compound & symmetry & functional & remark & result \\
\hline
Ni₄Si₃ & C2/c, #15 & ML-DFT-r2SCAN & - & shear modulus G 82 GPa \\
(115) FeNb surface & P4/mmm, #123 & ML-DFT-r2SCAN & - & work function Φ 3.91 eV \\
MnGaFe8W3O24 & P-1 & ML-PBEsol+U & without LO-TO splitting & highest-frequency Γ mode without LO–TO splitting 831 cm⁻¹ \\
glassy (ZnO)₀.₅₈(CaO)₀.₃₂(ZrO₂)₀.₁ & - & ML-DFT-r2SCAN & a learned potential made the glass & zero-frequency dielectric constant 14.2 \\